an ML model of a learned potential predicts that a-Ga0.22Ge0.15Si0.43As0.2 has a density of 4.31 g/cm³.

ML-r²SCAN+rVV10 with HSE06 band edges gives a cubic Ag (111)/trigonal La2O2Se (0001) stack (remark: this method failed a lab check) an electron barrier of 1.63 eV.

ML-r²SCAN+rVV10 gives tetragonal Cs2HgO2 (110) deposited on tetragonal BaWO4 (001) (remark: this method failed a lab check) a work of separation of 0.54 J/m².

ML-r²SCAN gives Li4YMgN3 (C222) a hole mass of 1.68 m_e.

ML-r²SCAN predicts that a Mo3La gate electrode on ZrO2, interfacial oxygen 4.5 nm⁻² (remark: a learned potential made the glass; this method failed a lab check) has an effective work function of 3.55 eV.

ML-r²SCAN+rVV10 predicts that Fd-3m C(110) on P-3m1 SrZn2As2(0001) (remark: this method failed a lab check) has a work of separation of 1.70 J/m².

ML-r²SCAN+rVV10 predicts that the (041) surface of Cu3Si (Cmcm) has a work function of 4.78 eV.

ML-r²SCAN predicts that MnGa7FeCo7 (Cmcm, No. 63) has a formation energy of -0.18 eV per atom.

ML-r²SCAN+rVV10 predicts that Ta2MoS6 (Cm, No. 8) has a plasma frequency of 1.78 eV.

ML-r²SCAN gives UMn5P3(001) surface (Pnma, No. 62) a work function of 3.82 eV.

ML-HSE06+SOC gives In0.5625Ga0.4375As0.75Sb0.25/InAs0.3125P0.4375Sb0.25 on InAs(001) (remark: this method failed a lab check) a hole barrier from the first layer into the second of 0.15 eV.

ML-r²SCAN+rVV10 gives the (001) surface of Cs6Rb5BeCl13 (P-1) a surface energy of 0.22 J/m².

ML-r²SCAN gives the (001) surface of Mg3BeSn8N8 (P-42m) a work function of 4.27 eV.

ML-r²SCAN with HSE06 band edges gives Hf2Pd on 3C-SiC (110) (remark: this method failed a lab check) an electron barrier of 0.36 eV.

an ML model of the study of adsorption in HSE06 (starting from r²SCAN's structures) gives the (0001) surface of BaCaSb17 (R3m) an adsorption energy of F by HSE06 of -0.68 eV.

ML-r²SCAN with hybrid band edges predicts that Ca0.8Si0.2O1.2/GaN (remark: a learned potential made the glass; this method failed a lab check) has an electron barrier of 1.74 eV.

ML-r²SCAN+rVV10 with HSE06 band edges gives a cubic PtIn2 (111)/orthorhombic PbSe (100) stack (remark: this method failed a lab check) an electron barrier of 0.11 eV.

ML-r²SCAN predicts that Ta9Be3Pt2O6 (P3m1) has an estimated band gap of 0.00 eV.

ML-r²SCAN gives TiSiSe (P2/m, No. 10) a phonon-limited resistivity at 300 K of 28.9 μΩ cm.

ML-r²SCAN predicts that Mn2Ni20Ge2As11Pd6 (R3m, No. 160) has a formation energy of -0.28 eV per atom.

ML-r²SCAN+rVV10 with HSE06 band edges predicts that a P substitutional on S (P_S) in Hg3ZnS4 (I-42m, No. 121) (at the chemical potential limit most favorable to the defect) (remark: further charges may be stable) has a formation energy with Fermi level in mid gap of 1.36 eV.

ML-r²SCAN with HSE06's shift gives a-Nb0.34Si0.23Te0.43 (remark: a learned potential made the glass; this method failed a lab check) an estimated Tauc gap of 1.51 eV.

ML-r²SCAN with HSE06's shift gives a-Ta0.82Pb0.1Sc0.08O2.27 (remark: a learned potential made the glass; this method failed a lab check) an estimated Tauc gap of 4.53 eV.

ML-HSE06 gives In4Y3P3S6 (P31m, No. 157) an estimated band gap of 1.97 eV.

ML-HSE06 gives an interstitial H atom (H_i) in double perovskite La2ZnTiO6 (remark: further charges may be stable) a transition level above valence band (+1/0) of 3.77 eV.

ML-r²SCAN+D3 predicts that a-Ga0.09As0.29S0.62 (remark: a learned potential made the glass) has an estimated gap without tail states of 1.89 eV.

ML-HSE06 on a learned potential's paths gives vacancy-mediated Cr self-diffusion in C14H14CrN5O3 (P2/c, No. 13) (ion charge: 1, path: the easiest) a migration barrier of 2.48 eV.

ML-r²SCAN+rVV10 gives Pb(111) on Pt-ended PtCoO2(0001) (delafossite structure) (remark: this method failed a lab check) a work of separation of 3.52 J/m².

ML-r²SCAN gives Al in W at 650 K a free energy of segregation to grain boundaries of -0.55 eV.

ML-r²SCAN with HSE06 band edges gives a vanadium substitutional on F in LiHo3Ge2O8F2 (C2/c, No. 15) (remark: further charges may be stable; 4f levels left out) a transition level above valence band (+1/0) of 3.80 eV.

ML-r²SCANh predicts that Cs9Rb3H8S2 (Cmcm, No. 63) has an electronic permittivity of 2.90.

ML-r²SCAN predicts that Ni0.78Al0.22 metallic glass (remark: a learned potential made the glass; the modulus is about 15% above a fully relaxed glass's) has a Young's modulus of 126 GPa.